Predictions of a model fitted to DFT for possibly hypothetical materials (not first-principles results):

## Ge2PoS4 (space group I4/m)
ML-HSE06 results
estimated VBM–CBM gap: 1.73 eV